## SnCuAgS3 [Cc, no. 9], S-site N (N_S)
ML-HSE results
remark: further charges may be stable
Ec − ε(0/−1): 0.6 eV